| formula | space group | system | method | remark | result |
|---|---|---|---|---|---|
| VN on 6H-SiC(000-1) | - | - | ML-DFT-r2SCAN | - | specific interfacial energy 0.5 J/m^2 |
| Pd3Te | Cmcm | (112) facet | an ML model of the study of adsorption in HSE06 (starting from r2SCAN+rVV10's structures) | - | CO adsorption energy (HSE06) -1.5 eV |
| amorphous silicon titanium aluminum oxynitride (Si0.41Ti0.37Al0.22O0.985N0.604) | - | - | an ML model of a learned potential | - | dens. 3.3 g/cc |
| amorphous Al52Mo48 oxide | - | - | ML-r2SCAN+rVV10 | a learned potential made the glass | Young's modulus 72 GPa |
| GaAs(100)/Pd2Si interface | - | - | ML-r2SCAN with HSE06 band edges | this method failed a lab check | Schottky barrier Φn 0.8 eV |
| LiGeSbO5 | C2/c | - | ML-DFT-r2SCAN | - | r2SCAN-calculated ε_inf 3.3 |
| ZnCd2MgTe4 | I-4 | - | ML-GW (G0W0@HSE06) | - | estimated bandgap 2.6 eV |
| film of orthorhombic Ag3AsS4(110) on cubic InP(110) | - | - | ML-r2SCAN+rVV10 | this method failed a lab check | work of separation per unit area 0.7 J/m^2 |
| CuCa2O4 | Cmce | - | ML-r2SCAN+U | - | bulk modulus B0 128 GPa |
| amorphous Ti52Si48 oxynitride with 24% N | - | - | ML-DFT-r2SCAN | a learned potential made the glass | estimated energy gap including band tails 2.0 eV |
| film of tetragonal Hf2Ge(211) on tetragonal AlGaAs2(100) [zincblende (110)] | - | - | ML-r2SCAN+rVV10 | this method failed a lab check | work of separation per unit area 2.0 J/m^2 |
| Ga3In2Sc2N7 | Cmc21 | - | ML-GW (G0W0@HSE06) | - | estimated bandgap 2.9 eV |